Neural-network predictions for possibly hypothetical materials (not simulated directly)

Crystal & Space group & System & Method & Remark & Result \\
\hline
AgZnAlTe$_3$ & I$\bar{4}$2d & - & ML-HSE & - & estimated band-gap energy 1.97 eV \\
(13$\bar{2}$) Ba$_2$La$_2$O$_5$ surface & C2/c & - & ML-r²SCAN & - & E$_{vac}$ − E$_{VBM}$ 3.74 eV \\
a-ZrO$_2$-Ta$_2$O$_5$-Nb$_2$O$_5$ (molar ratio 63:26:11) & - & - & ML-r²SCAN & a learned potential made the glass & ε$_s$ 21.4 \\
CuGa2 on 3C-SiC(001) & - & - & ML-r²SCAN & - & interfacial energy σ 1.57 J/m2 \\
WIr on InAs(110) & - & - & ML-r²SCAN & - & interfacial energy σ 1.32 J/m2 \\
(001) SrPd$_4$Au$_8$ surface & I4/mmm & - & ML-r²SCAN & - & work function φ 4.71 eV \\
Na(110)/NaTaO$_3$(120) (orthorhombic perovskite structure) interface & - & - & ML-r2SCAN+rVV10 & this method failed a lab check & work of separation 0.69 J/m2 \\
junction between InAs and In$_{0.125}$Ga$_{0.875}$Sb, strained to In$_{0.625}$Al$_{0.375}$As (001) & - & - & ML-HSE06 + SOC & this method failed a lab check & CBO (second layer − the first layer) 0.95 eV \\
(001) La$_2$ZnLi$_{10}$ surface & I4/mmm & - & ML-r²SCAN & - & E$_{surf}$ 0.59 J/m2 \\
Hf2B2N & R-3m & - & ML-r²SCAN & - & bulk modulus B$_0$ 265 GPa \\
(104) MoCr$_2$Pt$_9$ surface & Amm2 & - & ML-r²SCAN & - & work function φ 5.25 eV \\
Ca$_2$SiO(PO$_4$)$_2$ & Cc & T = 300 K & ML-r²SCAN & - & isotopically pure lattice thermal conductivity 2.03 W/(m·K) \\
CaCN$_2$ & R$\bar{3}$m & - & ML-HSE & - & electronic dielectric constant 3.11 \\
(001) Sn$_3$Au$_5$ surface & Cmmm & - & ML-RPBE & - & energy of oxygen adsorption with the revised Perdew–Burke–Ernzerhof (RPBE) functional 1.48 eV \\
C$_{14}$H$_8$Pd$_2$N$_6$O & C2/c & Vac$_\text{C}$ defect & ML-HSE & further charges may be stable & ε(0/−) − E$_v$ 2.03 eV \\
Sr$_5$RhAu$_2$ & C2/c & - & ML-r2SCAN, quasi-harmonic to first order & - & r²SCAN orientation-averaged coefficient of linear thermal expansion at room temperature 15.3 ×10⁻⁶ K⁻¹ \\